Predictions of a model fitted to DFT (not simulated directly):

| Formula | Functional | Remark | Result |
|---|---|---|---|
| PbO(001)–Cu(111) interface | ML-r2SCAN+rVV10 | this method failed a lab check | work of separation 0.7 J/m² |
| amorphous La$_{18.2}$Ta$_{15.5}$O$_{66.2}$ | ML-r2SCAN with HSE06's shift | a learned potential made the glass; this method failed a lab check | predicted Tauc gap 5.1 eV |